Estimates for ideal, clean interfaces

1. Fm-3m NiSi2(111) on Fm-3m Ir2P(111): surrogate r2SCAN+rVV10 work of separation 3.6 J/m²
2. HfTe2(0001) with a Mg(10-11) overlayer: surrogate r2SCAN+rVV10 work of separation 0.61 J/m²
3. P4132 Ta3Al2C(100) on Fm-3m Tl2PtCl6(100): surrogate r2SCAN+rVV10 (remark: this method failed a lab check: work of separation) work of separation 1.14 J/m²
4. Si(100) with a GaSe(0001) (P6_3/mmc) overlayer: surrogate r2SCAN+rVV10 work of separation 0.34 J/m²
5. Al(100) with a Mo2N(001) overlayer: surrogate r2SCAN+rVV10 work of separation 2.77 J/m²
6. GaAs(110) with a Ru5Si3(110) overlayer: surrogate r2SCAN+rVV10 (remark: this method failed a lab check: work of separation) work of separation 2.52 J/m²
7. BaI2(001) with a ZrTe(10-11) overlayer: surrogate r2SCAN+rVV10 (remark: this method failed a lab check: work of separation) work of separation 0.82 J/m²
8. TaIr3(110) with a HfMo2(110) overlayer: surrogate r2SCAN+rVV10 work of separation 6.33 J/m²
9. Fm-3m Rb2TeCl6(100) on I222 Ag2BaSnSe4(001): surrogate r2SCAN+rVV10 work of separation 0.37 J/m²
10. Na2S5(110) with a TiNiSn(110) overlayer: surrogate r2SCAN+rVV10 work of separation 2.21 J/m²
11. BiOBr(001) with a WB(112) overlayer: surrogate r2SCAN+rVV10 (remark: this method failed a lab check: work of separation) work of separation 0.52 J/m²
12. I4/m Nb5Te4(110) on I4/mmm NbPd3(101): surrogate r2SCAN+rVV10 work of separation 2.36 J/m²